# Machine-learning estimates for known or invented materials

When Ge4Se3S in Pm is calculated with ML-r²SCAN+rVV10 and r²SCAN, the largest effective transverse piezoelectric coefficient of a clamped film is 0.288 C m⁻².

When Nd4Ga2Sn2O11 in C2, No. 5 is calculated with ML-r2SCAN, the largest effective transverse piezoelectric coefficient of a clamped film is 1.44 C m⁻².